Note: every value here is a machine-learned estimate of the named method's result; none was calculated or measured. Some random noise has been added.

Method: surrogate r2SCAN; property: energy of segregation (dopant at the optimal interface site minus dopant in the semiconductor); structure: the Cu_i defect at the Ir/SiGe(110) interface (remark: an idealized interface); value: -2.1 eV.
For an interface holding 13.0 atoms/nm² of H between Fe(110) and baddeleyite-type ZrO2(001) (remark: not checked against measurements), we find the surrogate r2SCAN relaxed adhesion energy (work per area to split the interface, minimized over which surface keeps the impurity) to be 0.01 J/m².
When orthorhombic perovskite-type LaScO3(100) coated with NiAl(110), with a sheet density of 9.8e14 H atoms per cm² at the boundary (remark: not checked against measurements) is treated with surrogate r2SCAN, the relaxed work of separation (cost per unit area of detaching the film, with the impurity on the more favourable face) is about 0.91 J/m².
For the total binding energy (fully separated minus clustered, neutral charge states throughout) of the Se3GeV complex in silicon, surrogate HSE06 yields about 8.6 eV.
Method: surrogate HSE06; property: binding energy (separated minus paired, all defects neutral); structure: substitutional Sc on the Si site immediately neighbouring the Ru_i defect in SiGe, ordered as zinc blende (the real alloy is random); value: 1.6 eV.
Checked the surrogate HSE06 pairwise binding energy for Pt on a host lattice site and one As atom in place of a host Ge atom in adjacent positions in the germanium lattice (remark: all defects neutral) and got about 1.15 eV.
We consider the As-on-Si substitution at the interface that SiGe(001) forms with Mg (remark: an idealized interface), for which the surrogate r2SCAN interfacial segregation energy (energy at the preferred interface site, taking the semiconductor interior as zero) is -2.67 eV.
